# Output of a DFT surrogate for materials that may not exist (not first-principles results)

* monoclinic CaTlB5O10 [P21/c]: ML-r²SCAN estimated band gap volume deformation potential -5.83 eV
* monoclinic Rb2SiSe3 [C2/m]: ML-r2SCAN+rVV10 estimated band gap volume deformation potential -0.12 eV
* CuAl2TiO6 [I4/mmm]: ML-r²SCAN estimated band gap volume deformation potential 1.44 eV
* monoclinic In2AgLiTe4 [Pc]: ML-r²SCAN estimated band gap volume deformation potential -2.44 eV
* triclinic Cr6H5Cl3Se [P-1]: ML-r2SCAN+rVV10 estimated band gap volume deformation potential 1.69 eV
* monoclinic AgFeO4Se [P21/c]: ML-r2SCAN+U estimated band gap volume deformation potential 0.32 eV
* SrIn2O4 [Pnma]: ML-r2SCAN+U estimated band gap volume deformation potential -5.87 eV
* orthorhombic TiAl4La4CaO15 [Cmmm]: ML-r²SCAN estimated band gap volume deformation potential -1.64 eV